# Approximate values from a learned model

cadmium contact on AlGaAs2 (110) by ML-r2SCAN meta-GGA => interface energy 0.63 J/m²
TiOBrH [#63], (0 1 0) surface by ML-r2SCAN+rVV10 => surface energy 0.15 J/m²